Approximate values from a learned model for known or invented materials (not simulated directly).

compound, symmetry, theory, largest piezoelectric shear constant d [pC/N]
CaRuSiSe5, P21, ML-r2SCAN and PBEsol+U, 29.8